# A fitted model's guesses for materials that may not exist (not calculations)

compound, space group, system, theory, remark, result
amorphous Ga₄₁Si₁₈As₄Se₃₇ (at.%), -, -, ML-r2SCAN+D3, a learned potential made the glass, formation energy -0.4 eV/atom
amorphous Ti37Hf30Mg29Sn4 oxide, -, -, ML-r2SCAN+rVV10, a learned potential made the glass, formation energy -3.3 eV/atom
Mg₂La contact to SiGe(001), -, -, ML-r2SCAN with HSE06 band edges, this method failed a lab check, electron barrier 0.4 eV
amorphous Hf57Nb18Zr16Si9 oxide, -, -, ML-r2SCAN+rVV10, a learned potential made the glass, density 7.2 g/cm³
HfScPd, No. 123, -, ML-r²SCAN, -, plasma frequency 4.1 eV
amorphous Hf₀.₉₆Al₀.₀₄O₁.₁₄N₀.₅₆, -, -, ML-r²SCAN, a learned potential made the glass, static dielectric constant 23
OsB2 on AlP(001), -, -, ML-r2SCAN with HSE06 band edges, this method failed a lab check, electron barrier 0.6 eV
Be₃Al₂SiS₈, No. 81, -, ML-r2SCAN+rVV10, -, mean electron mass 0.5 m_e
amorphous Ge₅₃Te₂₁S₂₆ (at.%), -, -, ML-r2SCAN with HSE06's shift, a learned potential made the glass; this method failed a lab check, estimated Tauc gap 0.5 eV
BaMgPa2, P63/mmc, "neutral Mg vacancy, Mg-rich", ML-PBEsol, -, defect formation energy 1.5 eV
FeTa₆N₄, No. 63, -, ML-r²SCAN, -, plasma frequency 3.2 eV
Sn3Ge8VTe12, Cm, -, ML-r2SCAN+rVV10, -, shear modulus 25 GPa
Nb₄ZnSi, No. 124, (112)-oriented surface, ML-r²SCAN, -, work function 3.9 eV
LaLu4Se3, I4/mmm, -, "ML-r2SCAN+rVV10, quasi-harmonic to first order", -, mean linear thermal expansion at 300 K by r2SCAN 12 10⁻⁶/K
VN on AlGaN2(10-10), -, -, ML-r2SCAN with HSE06 band edges, this method failed a lab check, electron barrier 1.9 eV
Pr₅Hf₂Cu₄BiO₁₇, No. 4, (113)-oriented surface, ML-r²SCAN, -, surface energy 1.1 J/m2